Learned estimates of DFT results.

Within an ML model of a dielectric-dependent hybrid + SOC, Ba0.5Ca0.5Zr0.75Ge0.25O3/CaZrO3 on SrTiO3(001) (remark: this method failed a lab check) is found to have a hole barrier from the first layer into the second of -0.01 eV.
triclinic Na12Mg2W3O17 (P-1, no. 2) was studied in ML-r²SCAN+rVV10, where its shear modulus equals 58 GPa.